Surrogate-model predictions

{"formula": "ZrO2", "sg": "P42/nmc", "case": "Sb migration by the interstitial mechanism, tetragonal, charge +5", "xc": "surrogate r2SCAN", "migration barrier [eV]": 2.83}